# A fitted model's guesses for possibly hypothetical materials

We ran ML-r2SCAN+rVV10 on Pt3Sn (111) in contact with N-terminated MoN (11−20) (remark: this method failed a lab check) and found that its Wad (capped at 2γ_metal) is 1.33 J m⁻².
When K2ZrH2F4 in P3m1, No. 156 is calculated with ML-r²SCAN, the DOS effective mass m*_DOS (holes) is 12.3 m0.
We ran ML-r²SCAN on KTcH2Br8 in P-1, No. 2 and found that its bandgap (r2SCAN, SOC not included) is 0.42 eV.
We ran ML-r²SCAN on the Pt-Y compound Pt7Y in P-6m2, No. 187 and found that its cohesive energy Ec is 5.99 eV atom⁻¹.
When Ti2NiPdP2Ga2 in P-4m2, No. 115 is calculated with ML-r²SCAN, the reflectivity at 650 nm is 50.1 %.
When MgH18C11N3O8 in I-42d, No. 122 is calculated with ML-r2SCAN+rVV10, the predicted volume deformation potential of the minimum direct band gap is 0.49 eV.
We ran ML-r2SCAN+SOC on SrLuAlSeS2 in Cmcm, No. 63 and found that its energy separation of the spin-split conduction bands is 0.0 meV.
We ran ML-r²SCAN on V4GeSe8 in F-43m, No. 216 and found that its constant-volume specific heat capacity at 298 K is 0.334 J/g·K.
When CuPd2Ir in Cmcm is calculated with ML-r²SCAN, the electronic density of states N(EF) with SO coupling is 0.91 per eV per atom.
We ran ML-r²SCAN on the Ca-Cu-Pd compound Ca4CuPd in C2/c, No. 15 and found that its lowest bulk plasmon energy is 9.0 eV.
We ran ML-r²SCAN on the Y-Ir-In-Sn compound YIr2InSn in P4/nmm, No. 129 and found that its visible light transmittance of a 10 nm film is 25.8 %.
We ran ML-r2SCAN+SOC on PbTh(SO4)2 in P-1, No. 2 and found that its energy separation of the spin-split conduction bands is 0.0 meV.
We ran ML-r²SCAN on the Tb-Pd-Ta compound TbPdTa in I4/mmm, No. 139 and found that its real part of the dielectric function at 633 nm is -1.4.
When the Sc-Rh-Pd compound Sc6RhPd5 in Cmmm, No. 65 is calculated with ML-r²SCAN, the bandwidth of hyperbolic dispersion is 0.000 eV.
When amorphous Te0.82Se0.13Si0.05 is calculated with ML-r2SCAN+rVV10 (remark: a learned potential made the glass), the bond length averaged over all bonds is 2.734 Å.
When Ba8Pd2Pt in C2/m is calculated with ML-r²SCAN, the ε2 at 0.75 eV excluding the intraband (Drude) term is 30.1.